Estimates from a network trained on simulations for possibly hypothetical materials.

When CaBiTaO₅ (space group Pbca) is calculated with ML-r²SCAN, the estimated VBM–CBM gap is 3.71 eV.